Surrogate-model predictions (not calculations):

Zr2Pd/AlP(110) metal-semiconductor junction
functional: ML-r2SCAN
interface energy: 0.09 J/m²

YCu2 on InGaAs2(001)
functional: ML-r2SCAN
interface energy: -0.98 J/m²

Er2Pt/Si(111) metal-semiconductor junction
functional: ML-r2SCAN
interface energy: -0.01 J/m²

TaRh3/ZnSe(001) metal-semiconductor junction
functional: ML-r2SCAN
interface energy: 1.17 J/m²

MgPd/Si(001) metal-semiconductor junction, with segregated Ga
functional: ML-r2SCAN
interface energy: 0.63 J/m²

NiBi2 on ZnS(001)
functional: ML-r2SCAN
interface energy: 0.63 J/m²

Hf3Si2/O-terminated diamond(111) metal-semiconductor junction
functional: ML-r2SCAN
interface energy: -5.72 J/m²

ScH2/AlSb(001) metal-semiconductor junction
functional: ML-r2SCAN
interface energy: 0.59 J/m²

Ir2Si/InAs(001) metal-semiconductor junction
functional: ML-r2SCAN
interface energy: 1.08 J/m²

Sc5Si3 on Si(001), with segregated Sr
functional: ML-r2SCAN
interface energy: 0.74 J/m²

V2Ga5/c-BN(110) metal-semiconductor junction
functional: ML-r2SCAN
interface energy: 3.64 J/m²

Ti2Pd3 on Ge(111)
functional: ML-r2SCAN
interface energy: 0.12 J/m²

Lu5Si3/Ge(111) metal-semiconductor junction
functional: ML-r2SCAN
interface energy: -0.07 J/m²

HfB2 on InGaP2(001)
functional: ML-r2SCAN
interface energy: 1.45 J/m²

YSe/Ga2AsSb(110) metal-semiconductor junction
functional: ML-r2SCAN
interface energy: 0.04 J/m²

EuSi2/Si(001) metal-semiconductor junction, with segregated Pt
functional: ML-r2SCAN
interface energy: 0.61 J/m²

ScPd2Ga/Ge(110) metal-semiconductor junction
functional: ML-r2SCAN
interface energy: 0.48 J/m²

AuGa2/ZnS(001) metal-semiconductor junction
functional: ML-r2SCAN
interface energy: 0.66 J/m²

GdB2/Ge(111) metal-semiconductor junction
functional: ML-r2SCAN
interface energy: 0.26 J/m²

Lu3Si5/GaP(110) metal-semiconductor junction
functional: ML-r2SCAN
interface energy: 0.02 J/m²

Sc5Si3/Si(110) metal-semiconductor junction, with segregated Zr
functional: ML-r2SCAN
interface energy: 0.22 J/m²

MoSi2/AlGaN2(000-1) metal-semiconductor junction
functional: ML-r2SCAN
interface energy: 1.95 J/m²

Y3Au2/InAs(001) metal-semiconductor junction
functional: ML-r2SCAN
interface energy: -1.41 J/m²

LaIr5/AlP(001) metal-semiconductor junction
functional: ML-r2SCAN
interface energy: -0.45 J/m²

W2B/BeTe(110) metal-semiconductor junction
functional: ML-r2SCAN
interface energy: 2.27 J/m²

Rh2Si/BAs(001) metal-semiconductor junction
functional: ML-r2SCAN
interface energy: 1.02 J/m²

ZrRh3/c-BN(110) metal-semiconductor junction
functional: ML-r2SCAN
interface energy: 3.45 J/m²

Yb/AlGaSb2(110) metal-semiconductor junction
functional: ML-r2SCAN
interface energy: -2.08 J/m²

ScZn12/α-Ga2O3(0001) metal-semiconductor junction
functional: ML-r2SCAN
interface energy: -1.55 J/m²

V3Sb on ZnTe(001)
functional: ML-r2SCAN
interface energy: 1.21 J/m²

ErH2 on InAs(001)
functional: ML-r2SCAN
interface energy: -0.27 J/m²

ScCu/AlGaN2(000-1) metal-semiconductor junction
functional: ML-r2SCAN
interface energy: -0.85 J/m²